| Crystal | Space group | Functional | Static k value |
|---|---|---|---|
| AlHoO₉Sm₄ | Pnma | ML-r2SCANh | 15.9 |
| MnO₄Pb | I4₁/a | ML-r2SCANh | 26.3 |
| AgAuP₄ | P2/c | ML-r2SCAN meta-GGA | 17.2 |
| YPtSb | F-43m | ML-r2SCAN and HSE06 | 17.6 |
| AlKLa₂Se₅ | I4̄m2 | ML-r2SCAN meta-GGA | 17.3 |
| GaO₆SnTa | Pna2₁ | ML-r2SCAN meta-GGA | 20.6 |
| Hg3W2O9 | P21/m | ML-HSE06 hybrid DFT | 8.1 |
| Ti22Ta2O49 | Pmm2 | ML-r2SCAN+U and HSE06 | 78 |
| Ba2YAlO5 | P21/m | ML-PBEsol+U | 20.3 |
| Al₂MgS₄ | P4/nbm | ML-r2SCAN and r2SCAN+rVV10 | 7.1 |
| Al₃Mn₃N₈Si₂ | P3m1 | ML-r2SCAN meta-GGA | 11.0 |
| O₅PTa | P2₁2₁2₁ | ML-r2SCAN meta-GGA | 15.1 |
| As₂Mn₂O₇ | C2/m | ML-r2SCAN+U and HSE06 | 11.3 |
| Al₅As₁₁Ba₆In₂ | Cmc2₁ | ML-r2SCANh | 16.0 |
| CaO₆Te₂Zn | C2/c | ML-r2SCAN and r2SCAN+rVV10 | 8.8 |
| YInS3 | R-3 | ML-HSE06 hybrid DFT | 16.9 |